Rough figures, taken from calculations and perturbed at random

With approximate HSE06, we obtain for a pair made of a Mg-for-Hf substitution and an In-for-Hf substitution in monoclinic HfO₂ a binding energy (positive if they attract) (In_Hf(-1) + Mg_Hf(0) → In_Hf–Mg_Hf(-1)) of 0.66 eV. Calculations on a pair made of H at an interstitial site and a C monovacancy in 3C-CSi (F4̄3m) with approximate HSE06 yield a binding energy (positive if they attract) (between neutral defects) of 3.2 eV.